## Li45Zr3Al6N7 (P63/mcm)
ML-r²SCAN results
shear modulus: 17.3 GPa

## La3Pt2Ga3 (P-62m, hexagonal)
ML-r²SCAN results
shear modulus: 24.5 GPa

## VRu2Pd (P4/mmm, tetragonal)
ML-r²SCAN results
shear modulus: 144 GPa

## YIn3S6 (P-31c, trigonal)
ML-r²SCAN results
shear modulus: 16.9 GPa

## Sc5Si4N5 (P4/mmm, tetragonal)
ML-r²SCAN results
shear modulus: 108 GPa

## Eu3V4Ga4 (I-43m)
ML-r²SCAN results
shear modulus: 40.5 GPa

## FePbO3F (Amm2, orthorhombic)
ML-r2SCAN+U results
shear modulus: 55 GPa

## Ir11MoSi24 (Pmma)
ML-r²SCAN results
shear modulus: 112 GPa

## Y3SeAl3Ge2 (P-62m, hexagonal)
ML-r²SCAN results
shear modulus: 45.4 GPa

## Ge8TeOs7Se8 (P21/c, monoclinic)
ML-r2SCAN+rVV10 results
shear modulus: 105 GPa

## Mg16Ni15AgO48 (P1)
ML-r2SCAN+U results
shear modulus: 73 GPa

## ScTiNbO6 (P21212, orthorhombic)
ML-r²SCAN results
shear modulus: 87 GPa